Approximate values: calculated results with some random noise added.

As for the InSb–In0.5Al0.125Ga0.375Sb heterointerface, coherently strained to (001)-oriented In0.875Ga0.125Sb, the electron barrier from the first layer into the second with approximate HSE06 with spin–orbit coupling comes out at -0.1 eV.
If you need the electron barrier from the first layer into the second for the Al0.8125In0.1875As–GaP0.4375As0.5625 heterointerface, coherently strained to (001)-oriented GaAs, approximate HSE06 with spin–orbit coupling gives 0.0 eV.
Within the approximate HSE06 with spin–orbit coupling approximation, the electron barrier from the first layer into the second for Al0.25Ga0.75As/In0.1875Al0.8125As on GaAs(001) takes the value about 0.04 eV.
The short answer is that the approximate dielectric-dependent hybrid with spin–orbit coupling electron barrier from the first layer into the second for the β-Ga1.75Al0.25O3–β-Ga0.5Al1.5O3 heterointerface, coherently strained to (−201)-oriented β-AlGaO3 is 0.9 eV.
Entry for the Ga0.5625In0.4375P–GaP0.875As0.125 heterointerface, coherently strained to (110)-oriented AlAs0.0625P0.9375: approximate HSE06 with spin–orbit coupling electron barrier from the first layer into the second = 0.62 eV.
As for the Mg0.3125Zn0.6875Se–AlAs heterointerface, coherently strained to (110)-oriented GaAs (remark: this method failed a lab check: barrier for electrons), the electron barrier from the first layer into the second with approximate HSE06 with spin–orbit coupling comes out at 0.15 eV.
Q: What is the approximate dielectric-dependent hybrid with spin–orbit coupling electron barrier from the first layer into the second for the β-Al0.5In0.25Ga1.25O3–β-Al1.25In0.5Ga0.25O3 heterointerface, coherently strained to (−201)-oriented β-Al1.25In0.5Ga0.25O3? A: 0.21 eV.
Based on approximate dielectric-dependent hybrid with spin–orbit coupling, the electron barrier from the first layer into the second for the PbTi0.75Zr0.25O3–KNbO3 heterointerface, coherently strained to (001)-oriented GdScO3 (remark: this method failed a lab check: barrier for electrons) is estimated at about -0.35 eV.
The predicted electron barrier from the first layer into the second for Al0.4375Ga0.5625N/GaN on GaN(0001), using approximate HSE06 with spin–orbit coupling, is -0.66 eV.
